{"compound": "orthorhombic Te2SeO7", "space_group": "Pmn2_1, orthorhombic", "system": "manganese-on-tellurium substitution", "method": "ML-DD-RSH-CAM", "remark": "further charges may be stable", "ε(+/0) − Ev [eV]": 0.70}
{"compound": "amorphous In9Te91", "method": "ML-r2SCAN with HSE06's shift", "remark": "a learned potential made the glass; this method failed a lab check", "predicted optical band gap (Tauc) [eV]": 0.54}
{"compound": "rhombohedral InZr4C2", "space_group": "R-3m, rhombohedral", "system": "neutral missing carbon atom, C-rich growth conditions", "method": "ML-r²SCAN", "energy of formation [eV]": 3.23}
{"compound": "orthorhombic CuY2Si3", "space_group": "Fmmm, orthorhombic", "method": "ML-r²SCAN", "mean linear CTE at 300 K [10⁻⁶/K]": 10.0}
{"compound": "triclinic C20H14MnO10", "space_group": "P-1, triclinic", "method": "ML-HSE06", "predicted Eg [eV]": 2.86}
{"compound": "single-layer PtS2/1T-TaSe2", "method": "ML-r2SCAN+rVV10", "ideal work of separation (unrelaxed) [J/m2]": 0.29}
{"compound": "CuInMo2S8", "space_group": "P-1", "method": "ML-r²SCAN", "r2SCAN-calculated ε_inf": 8.8}
{"compound": "alpha-diplatinum silicide(001)", "method": "ML-r2SCAN+rVV10", "γ_surf [J/m2]": 1.81}
{"compound": "Ag2GeSeO2", "space_group": "Cmc21", "system": "(110) surface, from the bulk band edges", "method": "ML-r²SCAN", "valence band maximum below the vacuum level [eV]": 5.86}
{"compound": "orthorhombic Ni6Co6Fe3Cd3Ba4(116)", "space_group": "Pmma, orthorhombic", "method": "ML-r²SCAN", "γ_surf [J/m2]": 0.89}
{"compound": "junction between Ge and In0.375Al0.625As0.4375P0.5625 grown on Si0.5Ge0.5(001)", "method": "ML-HSE06 + spin-orbit coupling", "remark": "this method failed a lab check", "barrier height for holes going from the first layer to the second layer [eV]": 1.11}
{"compound": "junction between SrZr0.5Sn0.5O3 and CaSnO3 grown on GdScO3(001)", "method": "an ML model of a dielectric-dependent hybrid + spin-orbit coupling", "remark": "this method failed a lab check", "barrier height for holes going from the first layer to the second layer [eV]": 0.09}
{"compound": "orthorhombic W18RuMn2Li14S44", "space_group": "Pma2, orthorhombic", "system": "temperature: 300", "method": "ML-r2SCAN+rVV10", "lattice contribution to the thermal conductivity at 300 K (directional average, single isotope per element, r2SCAN + BTE) [W/(m K)]": 9.3}
{"compound": "Cs2KVF6", "space_group": "R-3m", "method": "ML-r2SCAN+U+rVV10", "remark": "without LO-TO splitting", "maximum zone-center phonon frequency (no LO-TO splitting) [cm-1]": 530}
{"compound": "monoclinic Rb2Te5", "space_group": "C2/m, monoclinic", "system": "interchange of one Te atom and one Rb atom, charge: 0", "method": "ML-r2SCAN+rVV10", "close anti-site pair energy [eV]": 1.58}
{"compound": "monoclinic Hg3Li2Se4", "space_group": "C2/c, monoclinic", "method": "ML-r2SCAN+rVV10", "me* [m0]": 0.179}
{"compound": "orthorhombic PtNiCu2", "space_group": "Amm2, orthorhombic", "method": "ML-r²SCAN", "predicted Eg [eV]": 0.00}
{"compound": "Al (001)/HfC (001) (rock salt type) interface", "method": "ML-r2SCAN+rVV10", "remark": "this method failed a lab check", "reversible work per unit area to separate the interface into two free surfaces [J/m2]": 2.09}
{"compound": "Al4IrAs", "space_group": "C2/c", "method": "ML-r²SCAN", "predicted Eg [eV]": 0.00}
{"compound": "largely disordered CuSr on amorphous ZrO2 with 4.5 O/nm² between them", "method": "ML-r²SCAN", "remark": "a learned potential made the glass", "work of separation W_sep without relaxation [J/m2]": 3.17}
{"compound": "tetragonal CuYOSe", "space_group": "P4/nmm, tetragonal", "system": "iron-on-copper substitution", "method": "ML-DD-RSH-CAM", "remark": "further charges may be stable", "ε(0/-) − Ev [eV]": 3.06}
{"compound": "ScAgO2", "space_group": "I-4m2", "method": "ML-r2SCANh", "high-frequency dielectric constant ε∞": 4.82}
{"compound": "triclinic SnCs3Te3", "space_group": "P-1, triclinic", "method": "ML-HSE06 with spin-orbit coupling where it matters, over all directions", "me* [m0]": 0.93}
{"compound": "InAs/Al0.1875Ga0.8125Sb on GaAs0.3125Sb0.6875(001)", "method": "ML-HSE06 + spin-orbit coupling", "remark": "this method failed a lab check", "barrier height for electrons going from the first layer to the second layer [eV]": 1.13}
{"compound": "tetragonal ordered Cd0.8Zn0.2S", "space_group": "I4, tetragonal", "method": "ML-r²SCAN", "high-frequency dielectric constant ε∞": 6.91}
{"compound": "cubic DyZr2O(100)", "space_group": "Fd-3m, cubic", "method": "ML-r²SCAN", "vacuum work function [eV]": 3.12}
{"compound": "orthorhombic YCaSi2", "space_group": "Amm2, orthorhombic", "system": "interchange of one Si atom and one Y atom, charge: 0", "method": "ML-r²SCAN", "close anti-site pair energy [eV]": 4.88}
{"compound": "cubic AlLa", "space_group": "Pm-3m, cubic", "method": "ML-r²SCAN", "formation enthalpy [eV/atom]": -0.37}
{"compound": "cubic ordered Cd0.25Zn0.75Se", "space_group": "P2_13, cubic", "system": "zinc vacancy diffusion, ion charge: 2, path: the easiest", "method": "ML-HSE06 on a learned potential's paths", "activation barrier for hopping [eV]": 1.17}
{"compound": "solid solution of bismuth in tungsten at a temperature of 900 K", "method": "ML-r²SCAN", "grain-boundary segregation free energy ΔG_seg [eV]": -2.30}
{"compound": "orthorhombic Al9Pd2Sc3", "space_group": "Immm, orthorhombic", "method": "ML-r²SCAN", "bulk modulus B0 [GPa]": 103}
{"compound": "Al0.875Ga0.125Sb/AlAs0.0625Sb0.9375 on InAs0.5625Sb0.4375(110)", "method": "ML-HSE06 + spin-orbit coupling", "remark": "this method failed a lab check", "barrier height for electrons going from the first layer to the second layer [eV]": 0.01}